1. rhombohedral Zn$_{2}$Lu$_{3}$MoSe$_{8}$ (R-3m, rhombohedral): ML-DFT-r2SCAN electron effective mass 0.36 mₑ
2. orthorhombic Pd$_{6}$CuSe$_{2}$ (Fmmm, orthorhombic): ML-r2SCAN+D4 formation energy -0.14 eV atom⁻¹
3. Hf2RuPdBi2 (I-42d), Sn on Bi's site: ML-r2SCAN with HSE06 band edges (remark: further charges may be stable) transition level ε(0/-1) measured from the VBM 0.01 eV
4. W (110) [Im-3m] covered by hexagonal Mo$_{2}$GaC (0001), lattice match 2: ML-r2SCAN+rVV10 (remark: this method failed a lab check) ideal work of separation (W$_{sep}$) 5.97 J m⁻²
5. monoclinic MgRhIn$_{2}$ (P2$_{1}$/c, monoclinic), magnesium vacancy hopping, path: the easiest: ML-r2SCAN on a learned potential's paths migration barrier E$_{m}$ 1.75 eV
6. rhombohedral Sb$_{2}$SiSe$_{4}$ (R-3m, rhombohedral), (20-25) facet: ML-r2SCAN+rVV10 ionization potential 4.75 eV
7. Zr6Sc6HN9 (Pbam): ML-DFT-r2SCAN B$_{0}$ 189 GPa
8. triclinic BeCo$_{2}$Al$_{6}$O$_{12}$ (P1, triclinic): ML-r2SCAN+U and HSE06 total (electronic + ionic) dielectric constant 9.2
9. ScHfC3Al (P63mc): ML-DFT-r2SCAN shear elastic modulus 128 GPa
10. As17Ru6Se3 (R-3c): ML-r2SCAN+rVV10 estimated band gap 0.00 eV
11. tetragonal Zn$_{2}$NbRh$_{9}$ (P4/mmm, tetragonal), one niobium and one zinc atom with their lattice sites swapped, charge: 0: ML-DFT-r2SCAN defect formation energy E$_{form}$ of a closely spaced antisite pair 0.05 eV
12. orthorhombic barium zinc oxysulfide (Pnma, orthorhombic): ML-DFT-r2SCAN m$_{h}$ 1.14 mₑ